{"formula": "Cu3 Ga1 Y3", "sg": "C2/m, No. 12", "xc": "ML-r²SCAN", "interband ε2 (0.5 eV)": 84}
{"formula": "Ag1 Ba1 La10 Pd1 Rh5", "sg": "P4mm, No. 99", "xc": "ML-r²SCAN", "interband ε2 (0.5 eV)": 66}
{"formula": "Ni1 S3 Sr1", "sg": "P4/mmm, No. 123", "xc": "ML-r²SCAN+U", "interband ε2 (0.5 eV)": 14.2}
{"formula": "ReNiGa2", "sg": "P4/mmm", "xc": "ML-r²SCAN", "interband ε2 (0.5 eV)": 36.4}
{"formula": "Ni1 Y1 Zn1", "sg": "Pnma, No. 62", "xc": "ML-r²SCAN", "interband ε2 (0.5 eV)": 75}
{"formula": "Ba6 P2 Rh1", "sg": "C2/m, No. 12", "xc": "ML-r²SCAN+rVV10", "interband ε2 (0.5 eV)": 14.1}
{"formula": "La1 S4 Sr1 Zn2", "sg": "P2/m, No. 10", "xc": "ML-r²SCAN", "interband ε2 (0.5 eV)": 1.10}
{"formula": "Au1 Si1 Sr2", "sg": "P21/m, No. 11", "xc": "ML-r²SCAN", "interband ε2 (0.5 eV)": 16.1}
{"formula": "LaCu6Ga6", "sg": "Pm-3m", "xc": "ML-r²SCAN", "interband ε2 (0.5 eV)": 68}
{"formula": "B9 C3 Co3 Ni1 V8", "sg": "C2, No. 5", "xc": "ML-r²SCAN", "interband ε2 (0.5 eV)": 78}
{"formula": "Ga1 Rh4 Zn5", "sg": "P4/mmm, No. 123", "xc": "ML-r²SCAN", "interband ε2 (0.5 eV)": 46}
{"formula": "As1 Hf6 N2 Se1", "sg": "Cmcm, No. 63", "xc": "ML-r²SCAN", "interband ε2 (0.5 eV)": 54}
{"formula": "LaPt5Ge2", "sg": "Immm", "xc": "ML-r²SCAN", "interband ε2 (0.5 eV)": 55}
{"formula": "Cu2 Ga2 Mg1 Nb1", "sg": "P-3m1, No. 164", "xc": "ML-r²SCAN", "interband ε2 (0.5 eV)": 27.6}
{"formula": "Al9 Ni2 Yb3", "sg": "Immm, No. 71", "xc": "ML-r²SCAN", "interband ε2 (0.5 eV)": 85}
{"formula": "Ga2 Mg1 Sn6", "sg": "P-1, No. 2", "xc": "ML-r²SCAN", "interband ε2 (0.5 eV)": 150}
{"formula": "CaNi2Ga2", "sg": "P4/nmm", "xc": "ML-r²SCAN", "interband ε2 (0.5 eV)": 96}
{"formula": "Y2CoIr", "sg": "Fm-3m", "xc": "ML-r²SCAN", "interband ε2 (0.5 eV)": 36.0}
{"formula": "In5 Pt3 Sr2 V6 Zn2", "sg": "P312, No. 149", "xc": "ML-r²SCAN", "interband ε2 (0.5 eV)": 38.1}
{"formula": "Ca4 Ir15 Mo2 O6", "sg": "C2/m, No. 12", "xc": "ML-r²SCAN", "interband ε2 (0.5 eV)": 48}
{"formula": "Al3 Ni5", "sg": "Cmmm, No. 65", "xc": "ML-r²SCAN", "interband ε2 (0.5 eV)": 56}
{"formula": "As1 Cu3 Pd4", "sg": "P-3m1, No. 164", "xc": "ML-r²SCAN", "interband ε2 (0.5 eV)": 70}
{"formula": "ScIr2Si2", "sg": "I4/mmm", "xc": "ML-r²SCAN", "interband ε2 (0.5 eV)": 23.0}
{"formula": "Au3 Mo12 N17 Sr6", "sg": "Cmcm, No. 63", "xc": "ML-r²SCAN", "interband ε2 (0.5 eV)": 27.6}
{"formula": "Au10 In1 La3 Zn8", "sg": "R3m, No. 160", "xc": "ML-r²SCAN", "interband ε2 (0.5 eV)": 118}
{"formula": "RhIrSn2", "sg": "P21/m", "xc": "ML-r²SCAN", "interband ε2 (0.5 eV)": 25.1}
{"formula": "SrMg2PdZn", "sg": "I4mm", "xc": "ML-r²SCAN", "interband ε2 (0.5 eV)": 73}
{"formula": "Hg4 Mn3 Sn4 Ti21", "sg": "P4/mmm, No. 123", "xc": "ML-r²SCAN", "interband ε2 (0.5 eV)": 55}
{"formula": "Ag4 Ru1 Sr5", "sg": "P4/mmm, No. 123", "xc": "ML-r²SCAN", "interband ε2 (0.5 eV)": 47}
{"formula": "C1 Ga1 V1 W1", "sg": "R3m, No. 160", "xc": "ML-r²SCAN", "interband ε2 (0.5 eV)": 41.4}
{"formula": "Al3 La1 Mg1", "sg": "R3m, No. 160", "xc": "ML-r²SCAN", "interband ε2 (0.5 eV)": 67}
{"formula": "AlIn2Fe3Ir18", "sg": "P4/mmm", "xc": "ML-r²SCAN", "interband ε2 (0.5 eV)": 132}